# Machine-learning estimates for possibly hypothetical materials

formula & theory & shortest distance across [Å] \\
\hline
Pnma PdSi(101) on P2/c YTaO4(010) & ML-r²SCAN+rVV10 & 1.79 \\
P63/mmc Cd(10-10) on Fm-3m PbS(100), fit 2 & ML-r²SCAN+rVV10 & 2.74 \\